# Estimates from a network trained on simulations for possibly hypothetical materials

[ML-r2SCAN with HSE06 band edges] CaGeMn2O6 (R-3), vacancy on the calcium sublattice (V_Ca), optimal growth conditions for forming the defect (remark: further charges may be stable): energy of formation for net charge 0 with the electron chemical potential at the VBM = 3.07 eV
[ML-r2SCAN with HSE06 band edges] Ga2Ca3P4 (C2/c), silicon substitutional on gallium (Si_Ga), optimal growth conditions for forming the defect (remark: further charges may be stable): energy of formation for net charge 0 with the electron chemical potential at the VBM = 1.35 eV
[ML-r2SCAN with HSE06 band edges] CdK2O2 (Pbcn), bismuth substitutional on oxygen (Bi_O), optimal growth conditions for forming the defect (remark: further charges may be stable): energy of formation for net charge 0 with the electron chemical potential at the VBM = 3.44 eV
[ML-r2SCAN with HSE06 band edges] W5Na4S20 (P1), antisite sulfur on the sodium sublattice (S_Na), optimal growth conditions for forming the defect (remark: further charges may be stable): energy of formation for net charge 0 with the electron chemical potential at the VBM = 1.18 eV
[ML-r2SCAN with HSE06 band edges] NiBaO3 (P63/mmc), scandium substitutional on barium (Sc_Ba), optimal growth conditions for forming the defect (remark: further charges may be stable): energy of formation for net charge 0 with the electron chemical potential at the VBM = 2.61 eV
[ML-r2SCAN with HSE06 band edges] RbZrF5 (Cmce), interstitial F, in the growth that favours it most (remark: further charges may be stable): energy of formation for net charge 0 with the electron chemical potential at the VBM = 1.79 eV
[ML-r2SCAN with HSE06 band edges] Cr2MgSr3O6 (P-1), nitrogen substitutional on oxygen (N_O), optimal growth conditions for forming the defect (remark: further charges may be stable): energy of formation for net charge 0 with the electron chemical potential at the VBM = 1.58 eV
[ML-r2SCAN+rVV10 with HSE06 band edges] AlInAg2Se4 (I-4), nitrogen substitutional on selenium (N_Se), optimal growth conditions for forming the defect (remark: further charges may be stable): energy of formation for net charge 0 with the electron chemical potential at the VBM = 3.43 eV
[ML-r2SCAN+rVV10 with HSE06 band edges] P2Te2Se (R-3m), antisite tellurium on the selenium sublattice (Te_Se), optimal growth conditions for forming the defect (remark: further charges may be stable): energy of formation for net charge 0 with the electron chemical potential at the VBM = 0.20 eV
[ML-r2SCAN with HSE06 band edges] Ag3ScSe4 (P-43m), interstitial Se, in the growth that favours it most (remark: further charges may be stable): energy of formation for net charge 0 with the electron chemical potential at the VBM = 0.94 eV
[ML-r2SCAN+rVV10 with HSE06 band edges] Ag3VSe3S (R3m), F on Se's site, in the growth that favours it most (remark: further charges may be stable): energy of formation for net charge 0 with the electron chemical potential at the VBM = 1.49 eV
[ML-r2SCAN+rVV10 with HSE06 band edges] Cu2Al2Te3Se (C2), N on Se's site, in the growth that favours it most (remark: further charges may be stable): energy of formation for net charge 0 with the electron chemical potential at the VBM = 2.88 eV